ML-r²SCAN+rVV10 with HSE06 band edges gives monolayer α-In2Se3 (tetrahedral In down) on Pb(110) (remark: this method failed a lab check) a barrier height Φ_Bn of 0.15 eV.
ML-r²SCAN+rVV10 with HSE06 band edges predicts that single-layer BiOBr/Ni(111) (remark: this method failed a lab check) has a barrier height Φ_Bn of -0.49 eV.